Rough figures, taken from calculations and perturbed at random.

For reference, the approximate r²SCAN ΔE_seg per defect for the Ru Σ7(0001) twist GB with one vacancy at the loose site and one at the tight site is -1.2 eV.
For a system consisting of the Ir Σ11(113) grain boundary with Si substituted at the tight site, the approximate HSE06 (Ansatz, on a learned potential's structure, mesh ang: 24) ΔE_seg per defect is about -0.02 eV.
Estimated ΔE_seg per defect for the Cu Σ11(113) GB (2× supercell) with S substituted at its most open site (approximate r²SCAN): about -0.22 eV.
The predicted ΔE_seg per defect for the Mo Σ7(123) GB with interstitial C at site 3, using approximate r²SCAN (Ansatz, relaxing), is -1.4 eV.
The approximate r²SCAN (Ansatz, on a learned potential's structure, grain ang: 13.5, mesh ang: 32, relaxed ang: 9) number for the ΔE_seg per defect of a Σ27(115) grain boundary in Cu with S for its roomy atom, in a 2-fold cell is about -1.09 eV.
In approximate r²SCAN, the ΔE_seg per defect associated with the O-segregated Σ5(310) boundary in Cu (interstitial position 1) is -1.16 eV.
The approximate r²SCAN (Ansatz, relaxing) prediction for the ΔE_seg per defect of the Ru grain boundary on (10-13) with its loosely packed Ru atom replaced by O is about -0.17 eV.
We report the approximate r²SCAN (Ansatz, on a learned potential's structure, coarse mesh) ΔE_seg per defect for a Σ13(320) GB in iridium with a substitutional chlorine solute at the expanded site as -2.97 eV.
This section concerns the O-segregated Σ5(210) boundary in Rh (interstitial position 1), whose ΔE_seg per defect in approximate r²SCAN (VASP, on a learned potential's structure, cutoff ev: 450, mesh ang: 32, semicore: True) is about -1.46 eV.
